formula & space group & theory & plasma frequency ω$_{p}$ [eV] \\
\hline
Zr$_{7}$Ti$_{21}$Ni$_{2}$Ir$_{29}$Au & I4/mmm & ML-DFT (r2SCAN) & 2.83 \\
In10Cu2AsPPd & Amm2 & ML-DFT (r2SCAN) & 4.60 \\